Crystal & Method & Remark & VBO (first layer − the second layer) [eV] \\
\hline
KNb0.75Sb0.25O3/Ba0.5Pb0.5TiO3 grown on Ca0.5Pb0.5Zr0.5Ge0.5O3(001) & an ML model of a dielectric-dependent hybrid with spin–orbit coupling & this method failed a lab check & -1.11 \\
CaZrO3/LaSc0.25In0.75O3 grown on PrScO3(001) & an ML model of a dielectric-dependent hybrid with spin–orbit coupling & this method failed a lab check & -0.66 \\
La0.5Y0.5LuO3/AgNbO3 grown on K0.5Na0.5NbO3(001) & an ML model of a dielectric-dependent hybrid with spin–orbit coupling & this method failed a lab check & -0.31 \\
K0.5Na0.5TaO3/BaSnO3 grown on SrTiO3(001) & an ML model of a dielectric-dependent hybrid with spin–orbit coupling & this method failed a lab check & 0.24 \\
β-Al1.25In0.5Ga0.25O3/β-Al0.75In0.5Ga0.75O3 grown on β-In0.5Ga1.5O3(−201) & an ML model of a dielectric-dependent hybrid with spin–orbit coupling & this method failed a lab check & -0.18 \\
NaTaO3/BaTiO3 on BaTiO3(001) & an ML model of a dielectric-dependent hybrid with spin–orbit coupling & this method failed a lab check & -0.37 \\
Ba0.5Ca0.5Sn0.5Ti0.5O3/SrHf0.25Ti0.75O3 grown on LaGa0.5Sc0.5O3(001) & an ML model of a dielectric-dependent hybrid with spin–orbit coupling & this method failed a lab check & -0.38 \\
β-Al0.5In0.25Ga1.25O3/β-AlIn0.25Ga0.75O3 on β-Ga2O3(010) & an ML model of a dielectric-dependent hybrid with spin–orbit coupling & this method failed a lab check & 0.18 \\
Ba0.5Pb0.5SnO3/PbTiO3 grown on SrTiO3(001) & an ML model of a dielectric-dependent hybrid with spin–orbit coupling & this method failed a lab check & -0.90 \\
Sr0.5Pb0.5Sn0.75Ti0.25O3/PbZrO3 grown on Sr0.5Ca0.5SnO3(001) & an ML model of a dielectric-dependent hybrid with spin–orbit coupling & this method failed a lab check & -0.20 \\
β-Al1.25In0.25Ga0.5O3/β-Al0.25Ga1.75O3 on β-Al1.25In0.25Ga0.5O3(−201) & an ML model of a dielectric-dependent hybrid with spin–orbit coupling & this method failed a lab check & -0.07 \\
BiGaO3/Ba0.5Pb0.5SnO3 grown on LaScO3(001) & an ML model of a dielectric-dependent hybrid with spin–orbit coupling & this method failed a lab check & 0.82 \\
Y0.5Bi0.5InO3/La0.5Bi0.5LuO3 grown on PrScO3(001) & an ML model of a dielectric-dependent hybrid with spin–orbit coupling & this method failed a lab check & -0.08 \\
BaTiO3/BaSn0.25Ti0.75O3 on KNbO3(001) & an ML model of a dielectric-dependent hybrid with spin–orbit coupling & this method failed a lab check & 0.34 \\
Ba0.5Ca0.5SnO3/AgTaO3 grown on YAlO3(001) & an ML model of a dielectric-dependent hybrid with spin–orbit coupling & this method failed a lab check & -1.35 \\
β-Al1.25In0.5Ga0.25O3/β-Al0.75In0.5Ga0.75O3 grown on β-Ga2O3(010) & an ML model of a dielectric-dependent hybrid with spin–orbit coupling & this method failed a lab check & -0.18 \\